These calculated values have been blurred a little, so none is exact

Within approximate DFT-HSE06, P on C's site next to Si on C's site in C (Fd-3m) is found to have a binding energy (positive if they attract) (P_C(0) + Si_C(0) + e⁻ → P_C–Si_C(-1)) of -0.67 eV.
The B$_\text{Ga}$-N$_\text{As}$ associate in ZB gallium(III) arsenide was studied in approximate DFT-HSE06, where its binding energy (positive if they attract) (Fermi level at the valence band's top) equals -0.72 eV.
The As$_\text{Ge}$-Sb$_\text{Ge}$ associate in diamond-cubic germanium was studied in approximate DFT-HSE06, where its binding energy (positive if they attract) (between neutral defects) equals -0.01 eV.
Within approximate DFT-HSE06, the Sc$_\text{Hf}$-F$_\text{i}$ associate in baddeleyite-type hafnium dioxide (remark: Sc_Hf–F_i(0) can rearrange into a lower defect; the host may rearrange around Sc_Hf–F_i(0); Sc_Hf–F_i can rearrange into a lower defect; the host may rearrange around F_i(0); F_i can rearrange into a lower defect) is found to have a binding energy (positive if they attract) (between neutral defects) of 0.94 eV.
Al on Si's site next to interstitial F in 4H-SiC (P63mc) was studied in approximate DFT-HSE06, where its binding energy (positive if they attract) (Al_Si(-1) + F_i(-1) → Al_Si–F_i(-2)) equals -0.12 eV.
Within approximate DFT-HSE06, the F$_\text{O}$-O$_\text{i}$ associate in A-type lanthanum(III) oxide (remark: the host may rearrange around F_O–O_i(-3)) is found to have a binding energy (positive if they attract) (F_O(-1) + O_i(-2) → F_O–O_i(-3)) of 0.53 eV.
The Sn$_\text{In}$-V$_\text{In}$ associate in InGaZnO$_{4}$ (indium gallium zinc oxide) (P2/m, no. 10) (ordered alloy structure) was studied in approximate DFT-HSE06 (remark: Sn_In–v_In(+2) can rearrange into a lower defect; the host may rearrange around Sn_In–v_In(+2); a lower state of Sn_In–v_In(+2) may be missing; the host may rearrange around v_In(0)), where its binding energy (positive if they attract) (Fermi level at the valence band's top) equals 0.68 eV.
Within approximate DFT-HSE06, the F$_\text{O}$-F$_\text{O}$ associate in rutile stannic oxide is found to have a binding energy (positive if they attract) (Fermi level at mid-gap) of -0.3 eV.
Within approximate DFT-HSE06, the Al$_\text{In}$-Mg$_\text{In}$ associate in bixbyite indium sesquioxide is found to have a binding energy (positive if they attract) (Al_In(0) + Mg_In(-1) → Al_In–Mg_In(-1)) of -0.47 eV.
Within approximate DFT-HSE06, Al on Si's site next to Zn on Si's site in diamond cubic Si (Fd-3m) is found to have a binding energy (positive if they attract) (between neutral defects) of 1.8 eV.
Within approximate DFT-HSE06, the Ti$_\text{Al}$-Y$_\text{Al}$ associate in corundum (aluminium oxide) is found to have a binding energy (positive if they attract) (Ti_Al(-1) + Y_Al(0) → Ti_Al–Y_Al(-1)) of -0.05 eV.
Within approximate DFT-HSE06, the Se$_\text{S}$-V$_\text{S}$ associate in 2H-molybdenum(IV) sulfide is found to have a binding energy (positive if they attract) (Se_S(0) + v_S(0) → Se_S–v_S(0)) of 0.08 eV.
Within approximate DFT-HSE06, the S$_\text{O}$-S$_\text{O}$ associate in quartz (silicon dioxide) (P3$_{2}$21, no. 154) is found to have a binding energy (positive if they attract) (S_O(0) + S_O(+1) → S_O–S_O(+1)) of 0.77 eV.
Within approximate DFT-HSE06, Ga on Si's site next to interstitial F in zinc-blende SiGe (F-43m) (an ordered alloy) (remark: Ga_Si–F_i(0) can rearrange into a lower defect; Ga_Si–F_i can rearrange into a lower defect; F_i(+1) can rearrange into a lower defect; F_i can rearrange into a lower defect) is found to have a binding energy (positive if they attract) (Ga_Si(-1) + F_i(+1) → Ga_Si–F_i(0)) of 0.23 eV.
Na on Mg's site next to a vacancy of O in MgO (Fm-3m) was studied in approximate DFT-HSE06, where its binding energy (positive if they attract) (Na_Mg(-1) + v_O(+2) → Na_Mg–v_O(+1)) equals 1.6 eV.
Within approximate DFT-HSE06, the Al$_\text{Ge}$-Sb$_\text{Ge}$ associate in rutile germanium oxide (P4$_{2}$/mnm, no. 136) is found to have a binding energy (positive if they attract) (Fermi level at the conduction band's bottom) of 0.4 eV.